Surrogate-model predictions for real and hypothetical materials (not simulated directly):

orthorhombic Ge4Ni8SrTc (Fmm2); ML-r2SCAN; compression modulus 153 GPa
orthorhombic BaO4Rh2 (Pnma); ML-r2SCAN+rVV10; compression modulus 183 GPa
rhombohedral CrGe2MnO6 (R3), (2-1-13) facet; ML-r2SCAN; γ_surf 1.10 J m⁻²
monoclinic AgAsHgS3 (Cc); ML-r2SCAN; E_f -0.18 eV/atom
a-SiO2/a-HfO2 (oxide layer: 50% Tc + 50% Ti); ML-r2SCAN (remark: a learned potential made the glass; this method failed a lab check; the HfO2 is largely crystalline); ΔVth -0.215 V
triclinic Bi3GdO8Zn2 (P-1), interstitial Zn diffusion, ion charge: 2, path: the easiest; ML-r2SCAN on a learned potential's paths; E_mig 0.58 eV
C10H13BrO2 (P21); ML-r2SCAN+rVV10; effective mass of holes 9.0 mₑ
CsLi4NbO5 (P-1); ML-r2SCAN; electron band mass 4.1 mₑ